Estimates, from a fitted model

Columns: ML-estimated band gap [eV]; ML-estimated volume per atom V₀ [Å³]; ML-estimated electronic dielectric constant; ML-estimated bulk modulus [GPa]
BaLiB5O9, 5.64, 10.9, 2.7, 43
Cd0.9Hg0.1Cu2SnSe4, 0.85, 24, 9, 59
SbTeBr, 1.35, 32, 11, 23
PtOS, 1.20, 15.7, 10, 63
ordered MnCu3Te2.5S4.5, 0.78, 21, 12, 56
Al6O12W, 4.47, 9.7, 3.6, 200
NaSrPSe4, 2.69, 27, 5.0, 26
I41/amd NdBrO4, 4.94, 15.6, 3.4, 64
In2NiO4, 2.60, 12.0, 4.2, 180
Al0.448Zn0.112In0.03Ga0.41P, 2.27, 20, 8, 80
P-1 SrGa2(P2O7)2, 5.92, 11.9, 2.7, 73
Ce0.97Nd0.03HoS3, 1.33, 23, 7.1, 80
RbSbTe0.1Se1.9, 1.42, 33, 6.8, 17
ZrS1.96O0.04, 1.84, 22, 7.6, 37
AlV4Se8, 0.18, 19.7, 14, 90
PSI, 2.31, 29, 6.5, 13